Estimated by a model fitted to DFT

monoclinic Ga2O3, single Sc atom replacing Ga as a nearest neighbour of a vacant O site / ML-estimated HSE06 / binding energy (positive if they attract) (Fermi level at mid-gap): -0.09 eV
CuAu-I ordered InGaAs2 in P-4m2, Zr_In-F_i complex, an ordered alloy / ML-predicted HSE06 / binding energy (positive if they attract) (Fermi level at the conduction band's bottom): 0.59 eV
corundum (Al2O3), substitutional S on the O site directly beside Mn at an interstitial site / estimated HSE06 / association energy for S_O(+2) + Mn_i(+3) → S_O–Mn_i(+5): -1.23 eV
wurtzite GaN in P63mc, complex of one Lu atom in place of a host Ga atom and an interstitial F atom at nearest-neighbour separation / ML-HSE06 / energy lowering upon pairing, Lu_Ga(0) + F_i(-1) → Lu_Ga–F_i(-1): 0.72 eV
cassiterite (SnO2), complex of an empty O lattice site and Cu at a site normally held by Sn at nearest-neighbour separation / surrogate HSE06 / binding energy of the complex formed via Cu_Sn(-3) + v_O(+2) → Cu_Sn–v_O(-1): 3.63 eV
ceria (CeO2), Ge at a site normally held by Ce paired with Si substituting for Ce at nearest-neighbour distance / ML-estimated HSE06 / neutral complex dissociation energy: 0.44 eV
anatase TiO2, P on Ti's site next to interstitial Li / surrogate HSE06 / binding energy (positive if they attract) (P_Ti(-1) + Li_i(+1) → P_Ti–Li_i(0)): 0.46 eV
4H-SiC, complex of gold in place of one silicon atom and scandium substituting for silicon / ML-predicted HSE06 / equilibrium binding energy at mid-gap: -0.15 eV
InGaZnO4 in P2/m, Se substituting for O next to a single Sn atom replacing Ga, an ordered alloy / estimated HSE06 / association energy for Se_O(+1) + Sn_Ga(+1) → Se_O–Sn_Ga(+2): -0.5 eV
Hf0.5Zr0.5O2 in hafnia's polar orthorhombic form, with Hf and Zr in alternate (001) planes, complex of a Mn_Zr substitution and Sc in place of one Hf atom / ML-estimated HSE06 / neutral-state association energy: 0.64 eV
bixbyite In2O3, substitutional Sb on the In site as a nearest neighbour of a single Ge atom replacing In / ML-predicted HSE06 / binding energy with the Fermi level at the conduction band's bottom: -0.58 eV
3C-GaP, single W atom replacing Ga with the Te_P substitutional defect as its nearest neighbour / surrogate HSE06 / binding energy (positive if they attract) (Te_P(+1) + W_Ga(-1) → Te_P–W_Ga(0)): 0.85 eV
zircon, ZrSiO4, Al on Zr's site next to Be on Zr's site / ML-HSE06 / energy lowering upon pairing, Al_Zr(0) + Be_Zr(+1) → Al_Zr–Be_Zr(+1): 1.11 eV
α-quartz SiO2, nearest-neighbor pair of an extra, interstitial Cu atom and interstitial Cu / surrogate HSE06 / pair binding energy (Cu_i(-1) + Cu_i(-1) → Cu_i–Cu_i(-2)): 0.05 eV
rutile GeO2, first-neighbour pair formed by an extra Be atom between lattice sites and a single K atom replacing Ge / ML-predicted HSE06 / pair binding energy for a Fermi level at the valence band's top: -0.04 eV
diamond cubic Si in Fd-3m, P on Si's site next to interstitial vanadium (V, which isn't a vacancy) / ML-predicted DFT-HSE06 / association energy (Fermi energy at the valence band edge, positive means attraction): -0.73 eV
2H-WSe2 in P63/mmc, 1NN complex of one Ga atom in place of a host W atom with Ta occupying one W site / estimated HSE06 / binding energy (positive if they attract) (Ga_W(-2) + Ta_W(-1) → Ga_W–Ta_W(-3)): -0.86 eV
SiGe, ordered as zinc blende (the real alloy is random), C on Si's site next to interstitial Ni / estimated HSE06 / neutral-state association energy: 0.2 eV
polar orthorhombic HfO2, first-neighbour pair formed by N on the O sublattice and substitutional In on the Hf site / ML-predicted HSE06 / binding energy at E_F = the host's own trapped hole's level: 0.74 eV
zinc-blende ZnS, Ti replacing a Zn atom beside a P atom occupying a S site / estimated HSE06 / binding energy in the neutral charge state: 2.29 eV
zinc-blende CdTe, Cd monovacancy in the first coordination shell of one Be atom in place of a host Cd atom / ML-predicted HSE06 / binding energy (positive if they attract) (Fermi level at mid-gap): 0.02 eV
zinc-blende InP, N on the P site paired with Sc on the In site / estimated HSE06 / defect-pair binding energy for N_P(0) + Sc_In(0) → N_P–Sc_In(0): 0.2 eV
hafnon, HfSiO4, Cd in place of one Si atom paired with substitutional P on the O sublattice / ML-estimated HSE06 / complex binding energy with E_F at the valence band's top: 2.75 eV
β-Si3N4 in P63/m, Te-on-N substitution as a nearest neighbour of substitutional Sn on the Si site / estimated HSE06 / binding energy (positive if they attract) (Fermi level at the conduction band's bottom): 0.11 eV
romarchite (SnO), Fe on Sn's site next to interstitial Li / ML-predicted HSE06 / binding energy of the neutral pair: 0.17 eV
2H-WS2 in P63/mmc, complex of an extra, interstitial sodium atom and interstitial nickel / ML-predicted HSE06 / charge-conserving binding energy for Na_i(+1) + Ni_i(0) → Na_i–Ni_i(+1): 0.02 eV
magnesium monoxide (MgO), oxygen vacancy next to a vanadium interstitial / surrogate HSE06 / binding energy Eb for neutral pair from neutral constituents (positive = bound): 1.21 eV
diamond, Al_C-In_C pair / ML-predicted HSE06 / binding energy (positive if they attract) (between neutral defects): 3.93 eV
bixbyite Sc2O3, substitutional C on the O sublattice paired with a C interstitial / surrogate HSE06 / binding energy of the 0 complex: 4.03 eV
hexagonal La2O3 in P-3m1, O monovacancy adjacent to C at a site normally held by La / ML-estimated HSE06 / binding energy (positive if they attract) (C_La(+2) + v_O(+2) → C_La–v_O(+4)): 0.42 eV
α-BeO, nearest-neighbour configuration of a single Hf atom replacing Be and the Ge-on-Be substitution / ML-predicted HSE06 / binding energy (positive if they attract) (Ge_Be(0) + Hf_Be(+2) → Ge_Be–Hf_Be(+2)): 0.5 eV
wurtzite ZnO, complex of substitutional calcium on the zinc sublattice and a nitrogen interstitial / ML-estimated HSE06 / charge-conserving binding energy for Ca_Zn(0) + N_i(-1) → Ca_Zn–N_i(-1): 0.3 eV